Surrogate-model predictions for possibly hypothetical materials

formula, symmetry, method, result
Bi₂SeS₂, "R3m, rhombohedral", ML-r2SCAN and r2SCAN+rVV10, reflectivity below the band gap 0.32
Au₂ScBTe₄, "I4̄, tetragonal", ML-r2SCAN shifted to the HSE06 gap, direct absorption edge (α = 10 μm⁻¹) 2.0 eV
Pr₂Al₂Pb, "P4/mbm, tetragonal", ML-DFT-r2SCAN, interband contribution to ε2 at 1 eV 38
K₂In₂Fe₂P₄S₁₆(SH)₂, "P1̄, triclinic", ML-DFT-r2SCAN, intensity of the strongest infrared line 993 km/mol